Estimated by a model fitted to DFT

Crystal  Symmetry  Case  Theory  Result
h-BN  -  C incorporated on the N sublattice complexed with Sn incorporated on the B sublattice (C_N–Sn_B)  estimated HSE06  binding energy E_b (isolated defects minus complex) for Fermi energy at the conduction band edge -0.37 eV
diamond cubic Si  Fd-3m, No. 227  Si vacancy complexed with a C interstitial defect (V_Si–C_i)  ML-predicted HSE06  binding energy E_b (isolated defects minus complex) for (V_Si-C_i)^1- formed from V_Si^1- + C_i^0 3 eV
corundum (Al2O3)  -  Ti incorporated on the Al sublattice complexed with a Cu interstitial defect (Ti_Al–Cu_i)  estimated HSE06  binding energy E_b (isolated defects minus complex) for neutral pair from neutral constituents 2.78 eV
monoclinic HfO2  -  Na incorporated on the Hf sublattice complexed with S incorporated on the O sublattice (Na_Hf–S_O)  ML-estimated HSE06  binding energy E_b (isolated defects minus complex) for Fermi level at the host's own trapped hole's level 3.01 eV
alpha-quartz SiO2  P3_221, No. 154  As incorporated on the O sublattice complexed with S incorporated on the O sublattice (As_O–S_O)  ML-HSE06  binding energy E_b (isolated defects minus complex) for (As_O-S_O)^2+ formed from As_O^1+ + S_O^1+ 1.42 eV
ZB GaAs  -  Cu incorporated on the Ga sublattice complexed with Y incorporated on the Ga sublattice (Cu_Ga–Y_Ga)  estimated HSE06  binding energy E_b (isolated defects minus complex) for (Cu_Ga-Y_Ga)^0 formed from Cu_Ga^0 + Y_Ga^0 0.14 eV
w-AlN  -  Nb incorporated on the Al sublattice complexed with Ti incorporated on the Al sublattice (Nb_Al–Ti_Al)  estimated HSE06  binding energy E_b (isolated defects minus complex) for (Nb_Al-Ti_Al)^0 formed from Nb_Al^0 + Ti_Al^0 0.63 eV
β-Ga2O3  C2/m  Sc on Ga's site next to interstitial Cl  ML-estimated HSE06  binding energy E_b (isolated defects minus complex) for (Sc_Ga-Cl_i)^1+ formed from Sc_Ga^0 + Cl_i^1+ 0.29 eV